ML-r2SCAN+rVV10 gives 2L-CoTeS3 (remark: this method failed a lab check) a work of adhesion of 0.452 J/m^2.